Rough figures, taken from calculations and perturbed at random

We ran approximate HSE06 hybrid DFT on an Al-on-Hf substitution next to a Sc-on-Hf substitution in ferroelectric orthorhombic HfO₂ and found that its association energy for (Al_Hf–Sc_Hf) (q = -2) from Al_Hf (q = -1) + Sc_Hf (q = -1) (energy released on pairing) is 0.05 eV.

When a Mg-on-In substitution next to a N-on-O substitution in cubic In₂O₃ is calculated with approximate HSE06 hybrid DFT, the (-1/+1) level's depth below the conduction band minimum is 0.49 eV.

We ran approximate HSE06 hybrid DFT on substitutional B next to a H interstitial defect in cubic diamond (C) and found that its (-2/-1) level relative to the valence band maximum is 4.61 eV.

We ran approximate HSE06 hybrid DFT on N on O's site next to Si on Y's site in cubic Y2O3 (space group Ia-3) and found that its (-2/0) level relative to the valence band maximum is 4.88 eV.